ML-r2SCAN with HSE06's shift predicts that glassy As26Ge25S23Te26 (remark: a learned potential made the glass; this method failed a lab check) has a predicted Tauc gap of 0.85 eV.
ML-HSE06 + SOC predicts that the junction between Ga0.9375In0.0625As and GaSb0.25As0.75 (substrate: GaSb(001)) (remark: this method failed a lab check) has a hole barrier from the first layer into the second of -0.11 eV.
ML-r2SCAN+rVV10 predicts that glassy Ge14Se82Sn4 (remark: a learned potential made the glass) has a formation energy of -0.08 eV/atom.
ML-r2SCAN+rVV10 gives the Zn–S exchange defect in ZnMgSeS [R3m] (charge: 0) an energy to exchange two nearby atoms of 6.04 eV.
ML-r²SCAN gives TlAl3YB3O2 [P31m] a predicted band gap of 0.00 eV.
ML-r²SCAN predicts that the BeRu6Ge (100) surface [Fm-3m] has a surface energy of 2.14 J/m².
ML-r2SCAN with HSE06's shift gives glassy S54Sb8Te38 (remark: a learned potential made the glass; this method failed a lab check) a predicted Tauc gap of 0.88 eV.
ML-r2SCAN+rVV10 with HSE06 band edges gives Ge on S's site in AgCd2InS4 [I-42m] (in the growth that favours it most) (remark: further charges may be stable) a formation energy with Fermi level in mid gap of 3.04 eV.
ML-r²SCAN predicts that BaLa2O4 [Fd-3m] has a predicted band gap of 3.87 eV.
ML-r²SCAN gives the InMgSc2C (102) surface [P4/mmm] a work function of 3.39 eV.
an ML model of the study of adsorption in HSE06 (starting from r2SCAN's structures) predicts that the Zn2Ni2Mg (301) surface [P4/mbm] has an adsorption energy of H by HSE06 of -0.71 eV.
ML-r²SCAN gives the Ta (100) surface [Pm-3n] a surface energy of 2.82 J/m².